Machine-learning estimates, not calculations

{"compound": "zinc blende SiGe", "system": "Sn(Ge)–La(Ge) center, ordered alloy", "method": "ML-HSE06", "binding energy (positive if they attract) (La_Ge(-1) + Sn_Ge(0) → La_Ge–Sn_Ge(-1)) [eV]": 0.02}
{"compound": "alpha-quartz SiO2", "space_group": "P3221", "system": "F(i)–Be(Si) center", "method": "surrogate HSE06", "binding energy (positive if they attract) (Fermi level at the conduction band's bottom) [eV]": -1.7}
{"compound": "m-HfO2", "system": "W(Hf)–Se(O) center", "method": "ML-estimated HSE06", "binding energy (positive if they attract) (Se_O(-1) + W_Hf(-3) → Se_O–W_Hf(-4)) [eV]": 1.37}
{"compound": "baddeleyite (ZrO2)", "system": "Si(O)–Li(Zr) center", "method": "ML-HSE06", "binding energy (positive if they attract) (Fermi level at mid-gap) [eV]": 4.73}
{"compound": "GaAs", "system": "N(i)–La(Ga) center", "method": "surrogate HSE06", "binding energy (positive if they attract) (between neutral defects) [eV]": 0.3}
{"compound": "HfZrO4", "space_group": "Pc", "system": "Vac(O)–W(Zr) center, ordered alloy", "method": "surrogate HSE06", "binding energy (positive if they attract) (W_Zr(-1) + v_O(0) → W_Zr–v_O(-1)) [eV]": 1.04}
{"compound": "InGaZnO4", "space_group": "P2/m", "system": "Li(Zn)–Ge(Ga) center, ordered alloy", "method": "estimated HSE06", "binding energy (positive if they attract) (Fermi level at the valence band's top) [eV]": -0.13}
{"compound": "beta-Ga2O3", "space_group": "C2/m", "system": "Zr on Ga's site next to interstitial vanadium (V, which isn't a vacancy)", "method": "surrogate HSE06", "binding energy (positive if they attract) (between neutral defects) [eV]": 0.16}
{"compound": "corundum (Al2O3)", "system": "Ni(i)–Co(i) center", "method": "ML-HSE06", "binding energy (positive if they attract) (Fermi level at the conduction band's bottom) [eV]": 0.75}
{"compound": "h-BN", "space_group": "P63/mmc", "system": "interstitial H next to interstitial Na", "method": "estimated HSE06", "binding energy (positive if they attract) (between neutral defects) [eV]": 4.55}
{"compound": "C", "space_group": "Fd-3m", "system": "Cu(i)–Au(C) center", "method": "estimated HSE06", "binding energy (positive if they attract) (Au_C(0) + Cu_i(+1) → Au_C–Cu_i(+1)) [eV]": 1.96}
{"compound": "diamond cubic Si", "space_group": "Fd-3m", "system": "F on Si's site next to interstitial Cl", "method": "ML-estimated HSE06", "binding energy (positive if they attract) (between neutral defects) [eV]": 2.9}
{"compound": "4H-SiC", "space_group": "P63mc", "system": "C(i)–W(Si) center", "method": "estimated HSE06", "binding energy (positive if they attract) (W_Si(+1) + C_i(+1) → W_Si–C_i(+2)) [eV]": 1.04}
{"compound": "alpha-SnO", "space_group": "P4/nmm", "system": "Te(O)–Mn(Sn) center", "method": "ML-HSE06", "binding energy (positive if they attract) (Mn_Sn(-1) + Te_O(0) → Mn_Sn–Te_O(-1)) [eV]": 0.28}
{"compound": "bixbyite In2O3", "space_group": "Ia-3", "system": "S on O's site next to interstitial F", "method": "ML-HSE06", "binding energy (positive if they attract) (S_O(+4) + F_i(-1) → S_O–F_i(+3)) [eV]": 1.78}
{"compound": "AlN", "system": "Vac(N)–Fe(Al) center", "method": "ML-estimated HSE06", "binding energy (positive if they attract) (Fermi level at the valence band's top) [eV]": -0.09}
{"compound": "cubic Y2O3", "system": "Li(i)–Mg(Y) center", "method": "surrogate HSE06", "binding energy (positive if they attract) (Mg_Y(-1) + Li_i(+1) → Mg_Y–Li_i(0)) [eV]": 0.74}
{"compound": "MgO", "system": "Ca(Mg)–Al(Mg) center", "method": "estimated HSE06", "binding energy (positive if they attract) (Al_Mg(+1) + Ca_Mg(0) → Al_Mg–Ca_Mg(+1)) [eV]": 0}
{"compound": "β-Si3N4", "space_group": "P63/m", "system": "O(i)–Al(Si) center", "method": "ML-predicted HSE06", "binding energy (positive if they attract) (Al_Si(-1) + O_i(0) → Al_Si–O_i(-1)) [eV]": 0.37}
{"compound": "wurtzite BeO", "space_group": "P63mc", "system": "Te on O's site next to interstitial Li", "method": "ML-predicted HSE06", "binding energy (positive if they attract) (between neutral defects) [eV]": 1.16}
{"compound": "fluorite CaF2", "system": "W(Ca)–Br(F) center", "method": "ML-estimated HSE06", "binding energy (positive if they attract) (between neutral defects) [eV]": 1.02}
{"compound": "CuAu-I ordered InGaAs2", "system": "Sn(Ga)–B(In) center, ordered alloy", "method": "estimated HSE06", "binding energy (positive if they attract) (B_In(0) + Sn_Ga(+1) → B_In–Sn_Ga(+1)) [eV]": 0.07}
{"compound": "rhombohedral LaAlO3", "space_group": "R-3c", "system": "N(O)–Fe(Al) center", "method": "estimated HSE06", "binding energy (positive if they attract) (Fermi level at mid-gap) [eV]": 0.19}
{"compound": "ZnO", "system": "Zn(i)–Ta(Zn) center", "method": "ML-estimated HSE06", "binding energy (positive if they attract) (Ta_Zn(+1) + Zn_i(+2) → Ta_Zn–Zn_i(+3)) [eV]": -0.79}